# Neural-network predictions for materials that may not exist (not simulated directly)

ThN [Fm-3m] by ML-r2SCAN -> ρ(300 K) 13.1 μΩ-cm
bilayer Ba(OH)2(H2O) by ML-r2SCAN+rVV10 (remark: this method failed a lab check) -> ideal work of separation 0.578 J/m2
GaAs0.875P0.125/In0.125Ga0.875P on GaP0.9375Sb0.0625(001) by ML-HSE06 + SOC (remark: this method failed a lab check) -> band offset VBM(GaAs0.875P0.125) − VBM(In0.125Ga0.875P) 0.57 eV
NiB12Os9Pt [No. 38] by ML-r2SCAN -> shear elastic modulus 172 GPa
Y8PdZn2 [No. 12] by ML-r2SCAN -> predicted band gap E_g 0.00 eV
fcc Al (111)/orthorhombic LaAsTe (101) junction by ML-r2SCAN+rVV10 (remark: this method failed a lab check) -> work of separation W_sep 0.77 J/m2
Ga24Bi3Sb4As23 [No. 31] by ML-r2SCAN -> ε_elec from r2SCAN 13.7
ordered Li2Hf0.6Zr0.4N2 [No. 15] by ML-r2SCAN -> low-frequency dielectric constant 34.4
48.1Al2O3-51.9WO3 glass (mol%) by ML-r2SCAN with HSE06's shift (remark: a learned potential made the glass; this method failed a lab check) -> predicted Tauc-plot optical bandgap 4.32 eV
LiLaSiO4 [No. 14] by ML-r2SCAN -> electronic part of the relative permittivity (ε_el) 3.27
Ca2TiIr3 [No. 194] by ML-r2SCAN, quasi-harmonic to first order -> average linear CTE at 300 K (r2SCAN) 9.5 ppm/°C
GaN with an a-Ca0.8P0.2O1.3 overlayer by ML-r2SCAN with hybrid band edges (remark: a learned potential made the glass; this method failed a lab check) -> ΔE_c (barrier for electrons) 2.01 eV
MnSr2 [Cm] by ML-r2SCAN, from the Fermi surface -> average plasma frequency ω_p 1.69 eV
Ca2Sn(013) surface [No. 62] by ML-r2SCAN+rVV10 -> specific surface energy 0.85 J/m2
VTi3N4(0001) surface [No. 194] by ML-r2SCAN -> H adsorption energy (r2SCAN) -0.98 eV
Mg29Hf6BiN4 [P3m1], (0001) surface by ML-RPBE -> E_ads of OH (RPBE) -1.20 eV
Ba3Nd2Zn5O11 [No. 216] by ML-r2SCAN (remark: 4f levels left out) -> predicted band gap E_g 2.93 eV
Ta2Nb2V7Ge [P-3m1] by ML-PBEsol -> formation energy -0.14 eV/atom
Sc2Ni(SO4)2·6H2O [No. 14] by ML-HSE06 -> predicted band gap E_g 5.87 eV
CsHF2 [No. 140], V_H by ML-r2SCAN with HSE06 band edges (remark: further charges may be stable) -> (+1/0) thermodynamic transition level above the valence band edge 1.56 eV
Si (001)/Pt2Ga3 interface by ML-r2SCAN with HSE06 band edges (remark: this method failed a lab check) -> electron injection barrier 0.70 eV
Al2CoIr3W2 [No. 225] by ML-r2SCAN -> ρ(300 K) 45.4 μΩ-cm
SiGe (110)/TaS2 interface by ML-r2SCAN with HSE06 band edges (remark: this method failed a lab check) -> electron injection barrier 0.40 eV
PdTa2O7 [No. 62] by ML-r2SCAN+rVV10 -> bulk modulus 172 GPa
crystalline Ni3Mo on amorphous HfO2 by ML-r2SCAN (remark: a learned potential made the glass) -> unrelaxed work of adhesion 2.25 J/m2
TaNbTlMo5Pt6 [No. 123] by ML-r2SCAN -> formation energy -0.38 eV/atom
Sr2Ge2Si(112) surface [No. 71] by ML-r2SCAN -> specific surface energy 0.55 J/m2
Ca7MgZr12O32 [No. 8] by ML-r2SCAN -> predicted band gap E_g 4.47 eV
Lu2MnSi2 [No. 127] by ML-r2SCAN -> predicted band gap E_g 0.00 eV
CaAl2O4 [P21/c], interstitial Ca by ML-r2SCAN with HSE06 band edges (remark: further charges may be stable) -> (+1/0) thermodynamic transition level above the valence band edge 6.13 eV
Pt3F2 [P-3m1] by ML-r2SCAN+rVV10 -> formation energy -0.57 eV/atom
NbIn [No. 51], V_Nb^0, in the niobium-rich limit by ML-r2SCAN -> formation energy 1.23 eV